Estimates for ideal, clean interfaces

[ML-predicted r2SCAN+rVV10] P-1 Nb2Se9(001) on P-4m2 AlInP2(112) [zincblende (110)]: work of separation = 0.39 J/m²
[ML-predicted r2SCAN+rVV10] P6/mmm LaGa2(0001) on Pm-3n Nb3Au(111): work of separation = 4.01 J/m²
[ML-predicted r2SCAN+rVV10] hexagonal NbSe2(0001) deposited on hexagonal Ti5Si3(10-10): work of separation = 2.82 J/m²
[ML-predicted r2SCAN+rVV10] 1T'-MoTe2(001) deposited on hexagonal LaCu2(10-11): work of separation = 1.24 J/m²
[ML-predicted r2SCAN+rVV10] monoclinic PbTi3O7(001) deposited on cubic Cs2TeBr6(111): work of separation = 0.48 J/m²
[ML-predicted r2SCAN+rVV10] rhombohedral CaCN2(11-20) deposited on monoclinic NdCuS2(001): work of separation = 0.71 J/m²
[ML-predicted r2SCAN+rVV10] P21/m Nb2Se3(10-1) on P4/ncc Sr3SiO5(110) (remark: this method failed a lab check: work of separation): work of separation = 0.99 J/m²
[ML-predicted r2SCAN+rVV10] Au(111) on BaO-ended BaSnO3(001) (cubic perovskite structure) (remark: this method failed a lab check: a work of adhesion's change between two substrates): work of separation = 0.58 J/m²
[ML-predicted r2SCAN+rVV10] Pm-3m YZn(111) on R-3m CuCrO2(11-20) (remark: this method failed a lab check: work of separation): work of separation = 3 J/m²
[ML-predicted r2SCAN+rVV10] cubic LaB6(111) deposited on CsCl-type HoHg(111): work of separation = 2.04 J/m²
[ML-predicted r2SCAN+rVV10] P-3m1 BaMg2Sb2(0001) on Pm-3m BaZrO3(110): work of separation = 1 J/m²
[ML-predicted r2SCAN+rVV10] Be(0001) coating on SrMoO3(110) (cubic perovskite type) (remark: this method has passed no lab check, and failed one on pairs that react): work of separation = 2.15 J/m²
[ML-predicted r2SCAN+rVV10] antiperovskite K3OI(110) deposited on tetragonal TlAlF4(001): work of separation = 0.59 J/m²
[ML-predicted r2SCAN+rVV10] hexagonal NbB2(0001) deposited on hexagonal MgB2(10-10): work of separation = 5.67 J/m²
[ML-predicted r2SCAN+rVV10] TaN(11-20) [P-62m] deposited on orthorhombic VB(001): work of separation = 3.53 J/m²
[ML-predicted r2SCAN+rVV10] trigonal Sc2C(10-10) deposited on hexagonal YGa2(0001): work of separation = 2.14 J/m²
[ML-predicted r2SCAN+rVV10] tetragonal TaAs(001) deposited on tetragonal TiAl(101): work of separation = 4.42 J/m²
[ML-predicted r2SCAN+rVV10] Pm-3m ZrIr3(100) on P6/mmm VB2(10-11): work of separation = 4.7 J/m²
[ML-predicted r2SCAN+rVV10] orthorhombic YGe(010) deposited on fcc Pd(110): work of separation = 4.3 J/m²
[ML-predicted r2SCAN+rVV10] tetragonal BaNb4O6(001) deposited on tetragonal TiAl(101): work of separation = 1.8 J/m²
[ML-predicted r2SCAN+rVV10] tetragonal ZrH2(112) deposited on rhombohedral LiCoO2(0001) (remark: this method failed a lab check: work of separation): work of separation = 2.28 J/m²
[ML-predicted r2SCAN+rVV10] tetragonal Ti2N(111) deposited on rhombohedral InSe(0001) (remark: this method failed a lab check: work of separation): work of separation = 2.09 J/m²
[ML-predicted r2SCAN+rVV10] Fm-3m Ca(100) on C2/m Ga4GeO8(20-1) (remark: this method failed a lab check: work of separation): work of separation = 1.78 J/m²
[ML-predicted r2SCAN+rVV10] anti-Ruddlesden–Popper Ca4Bi2O(001) deposited on cubic BAs(100): work of separation = 1.16 J/m²
[ML-predicted r2SCAN+rVV10] Fd-3m NdMg2(110) on F-43m BeS(110) (remark: this method failed a lab check: work of separation): work of separation = 1.09 J/m²
[ML-predicted r2SCAN+rVV10] orthorhombic TiGe2(111) deposited on fcc Pd(100): work of separation = 3.66 J/m²
[ML-predicted r2SCAN+rVV10] B2 TbMg(100) deposited on orthorhombic ScGe(111): work of separation = 2.26 J/m²
[ML-predicted r2SCAN+rVV10] cubic LaH2(111) deposited on tetragonal Nb4O5(101): work of separation = 2.13 J/m²
[ML-predicted r2SCAN+rVV10] cubic TiCoSb(110) deposited on orthorhombic Ag2SO4(011): work of separation = 1.88 J/m²
[ML-predicted r2SCAN+rVV10] orthorhombic PtSi(011) deposited on rhombohedral LiCoO2(0001) (remark: this method failed a lab check: work of separation): work of separation = 0.79 J/m²
[ML-predicted r2SCAN+rVV10] Fm-3m InTe(100) on R-3m KPrO2(0001) (remark: this method failed a lab check: work of separation): work of separation = 0.41 J/m²
[ML-predicted r2SCAN+rVV10] orthorhombic YSi(010) deposited on tetragonal NbAs(001): work of separation = 2.63 J/m²